Properties predicted by machine learning for materials that may not exist

ML-r²SCAN predicts that crystalline W3ZrN4 on amorphous ZrO2 with 7 O/nm² between them (remark: a learned potential made the glass) has an unrelaxed work of separation of 4.04 J m⁻².
ML-r2SCAN+U gives BaNiO3 in P63mc, no. 186 a mh* of 3.08 m0.
ML-r2SCAN with HSE06 band edges gives Nd incorporated on the Bi sublattice in Bi3(TeO6)(BO3) in P63, no. 173 (in the growth that favours it most) (remark: further charges may be stable) a defect formation energy E^f for a mid-gap Fermi level of 0.20 eV.
ML-r2SCAN+rVV10 predicts that the (10-14) surface of NaScTe2 in R-3m has an E_vac − E_VBM of 4.96 eV.